{"formula": "Rb3Tl4In4Pb3Cl17", "sg": "I-4m2", "xc": "ML-r²SCAN", "r2SCAN gap without the coupling [eV]": 2.30}
{"formula": "ZrTe₄Cl₆", "sg": "P-1", "xc": "ML-r²SCAN", "r2SCAN gap without the coupling [eV]": 1.11}
{"formula": "Sc₂LaNa₃Te₆", "sg": "C2/m", "xc": "ML-r²SCAN", "r2SCAN gap without the coupling [eV]": 1.28}
{"formula": "Zn20H36N6CoS2", "sg": "Pmna", "xc": "ML-r²SCAN", "r2SCAN gap without the coupling [eV]": 1.18}
{"formula": "Lu₂TeO₆", "sg": "P2₁/c", "xc": "ML-r²SCAN", "r2SCAN gap without the coupling [eV]": 4.05}
{"formula": "NaSbF₆", "sg": "P4₂/mcm", "xc": "ML-r²SCAN", "r2SCAN gap without the coupling [eV]": 6.19}
{"formula": "Ca(NH3)At", "sg": "P21", "xc": "ML-r²SCAN", "r2SCAN gap without the coupling [eV]": 3.30}
{"formula": "In₂CaO₄", "sg": "C2/c", "xc": "ML-r²SCAN", "r2SCAN gap without the coupling [eV]": 2.40}
{"formula": "BeCaPH", "sg": "P3m1", "xc": "ML-r²SCAN", "r2SCAN gap without the coupling [eV]": 1.77}
{"formula": "Mo₃AgRbO₁₀", "sg": "Pnma", "xc": "ML-r²SCAN", "r2SCAN gap without the coupling [eV]": 2.28}
{"formula": "TaCaSbAs₂O₁₁", "sg": "P-1", "xc": "ML-r²SCAN", "r2SCAN gap without the coupling [eV]": 3.40}
{"formula": "ZnBaCl₄", "sg": "Pbcn", "xc": "ML-r²SCAN", "r2SCAN gap without the coupling [eV]": 5.45}
{"formula": "ZnBaH₂O", "sg": "R3m", "xc": "ML-r²SCAN", "r2SCAN gap without the coupling [eV]": 3.12}
{"formula": "B₁₂H₉ClN₄O", "sg": "P1", "xc": "ML-r²SCAN", "r2SCAN gap without the coupling [eV]": 3.78}
{"formula": "SnNa₅As₃", "sg": "P2₁/c", "xc": "ML-r²SCAN", "r2SCAN gap without the coupling [eV]": 1.01}
{"formula": "Ca₃AsP₂", "sg": "P-62m", "xc": "ML-r²SCAN", "r2SCAN gap without the coupling [eV]": 0.42}
{"formula": "Sn(SO4)2", "sg": "C2/m", "xc": "ML-r²SCAN", "r2SCAN gap without the coupling [eV]": 3.75}
{"formula": "DySr₃As₂N", "sg": "P2₁/c", "xc": "ML-r²SCAN", "remark": "4f levels left out", "r2SCAN gap without the coupling [eV]": 1.18}
{"formula": "Ra2Y3Si3O12F", "sg": "P1", "xc": "ML-r²SCAN", "r2SCAN gap without the coupling [eV]": 5.38}
{"formula": "CsRb2AlF6", "sg": "Fm-3m", "xc": "ML-r²SCAN", "r2SCAN gap without the coupling [eV]": 7.48}
{"formula": "Ca₆As₂PCl₃", "sg": "C2/m", "xc": "ML-r²SCAN", "r2SCAN gap without the coupling [eV]": 1.76}
{"formula": "RbCeF5", "sg": "C2/c", "xc": "ML-r²SCAN", "r2SCAN gap without the coupling [eV]": 2.98}
{"formula": "BiZn₂Ti₂Ba₃Rb₃O₁₁", "sg": "R-3", "xc": "ML-r²SCAN", "r2SCAN gap without the coupling [eV]": 1.20}
{"formula": "Ba2(CN2)F2", "sg": "C2/m", "xc": "ML-r²SCAN", "r2SCAN gap without the coupling [eV]": 4.12}
{"formula": "C8H11Cl2FIrSe", "sg": "P-1", "xc": "ML-r²SCAN", "r2SCAN gap without the coupling [eV]": 2.08}
{"formula": "GaZn₅CsS₇", "sg": "Pmn2₁", "xc": "ML-r²SCAN", "r2SCAN gap without the coupling [eV]": 2.78}
{"formula": "Cs16K7NaCd8H40", "sg": "C2", "xc": "ML-r²SCAN", "r2SCAN gap without the coupling [eV]": 3.20}
{"formula": "ULi₃N₃", "sg": "Pm-3m", "xc": "ML-r²SCAN", "r2SCAN gap without the coupling [eV]": 0.79}
{"formula": "Bi6MgO8(SeO4)2", "sg": "C2", "xc": "ML-r²SCAN", "r2SCAN gap without the coupling [eV]": 3.10}
{"formula": "Ba2SrLa2Sb4", "sg": "Fddd", "xc": "ML-r²SCAN", "r2SCAN gap without the coupling [eV]": 0.25}
{"formula": "monoclinic ZrLi₂F₆", "sg": "P2₁/c", "xc": "ML-r²SCAN", "r2SCAN gap without the coupling [eV]": 7.20}
{"formula": "Ag2HgIBr3", "sg": "Cm", "xc": "ML-r²SCAN", "r2SCAN gap without the coupling [eV]": 1.24}